{"compound": "K5CdP2I", "space_group": "P63/mmc, no. 194", "method": "ML-r2SCAN", "valence-band hole effective mass [mₑ]": 3.15}
{"compound": "Mn2FeSi6", "space_group": "C2/m", "method": "ML-r2SCAN", "K0 [GPa]": 185}
{"compound": "MnMgTe2", "space_group": "I-42d", "system": "at 300 K", "method": "ML-r²SCAN+rVV10", "isotope-pure lattice thermal conductivity (LTC) [W/(m K)]": 10.5}
{"compound": "amorphous Mg30Sb14Se56", "method": "ML-r²SCAN with HSE06's shift", "remark": "a learned potential made the glass; this method failed a lab check", "predicted Tauc gap [eV]": 2.09}
{"compound": "Ge9Si", "space_group": "Cmcm", "system": "(221) surface", "method": "ML-r2SCAN", "VBM depth below vacuum [eV]": 4.91}
{"compound": "Fe7TiO4", "space_group": "P1, no. 1", "method": "ML-r2SCAN", "electron-phonon resistivity at 300 K [μΩ cm]": 103}
{"compound": "PdGa/GaSb(100)", "method": "ML-r2SCAN", "specific interfacial energy [J/m²]": 0.76}
{"compound": "Hf(10-10)/AlN(10-10), lattice match 2", "method": "ML-r²SCAN+rVV10 with HSE06 band edges", "remark": "this method failed a lab check", "Schottky barrier height for electrons [eV]": 2.45}
{"compound": "MgBr2(0001)/AlGaAs2(100) [zincblende (110)] junction", "method": "ML-r²SCAN+rVV10", "remark": "this method failed a lab check", "W_sep [J/m²]": 0.17}
{"compound": "HfTi/a-HfO2, with 2 O/nm² at the interface", "method": "ML-r2SCAN", "remark": "a learned potential made the glass", "unrelaxed W_sep [J/m²]": 4.01}
{"compound": "Sr3Ti4Pb3O14", "space_group": "I4/mmm, no. 139", "method": "ML-r2SCAN", "valence-band hole effective mass [mₑ]": 0.82}
{"compound": "monolayer MoSSe (Se side down) on ZrSiTe", "method": "ML-r²SCAN+rVV10", "unrelaxed work of adhesion [J/m²]": 0.29}